Estimates, from a fitted model

compound | ML-estimated dielectric constant
NiGeTe3, 18.2
TiErNbO6, 25.5
PtCeN2, 29.0
Sr2EuNbO6, 31.5
NaRbSO4, 6.2
Zn4BiSm3O10, 23.0
Ca2Bi5BrO9, 22.1
RhH3Br6, 5.4
Ba0.4Sr1.6DyNbCe0.018O6.04, 31.6
Mn7SiMo9O27, 14.5
SrCoTi2O6, 54
MgSr2Si2Mo2O11, 12.6
SmSeBrO3, 9.5
GdClS, 13.6
ErScO3, 23.4
Na1.29MoAg0.71O4, 8.5
B5Si3O, 10.9
HfSr2PdO6, 19.8
Ba0.04Sr0.96Ti2PbO6, 585
Cr3Ag12Mo4Pb3O26, 14.7
GdGeSbO6, 12.5
Li4Sc2Si4O13, 8.2
TbNi4Bi3O10 (Cm, monoclinic), 23.3
ZnZrS3, 22.3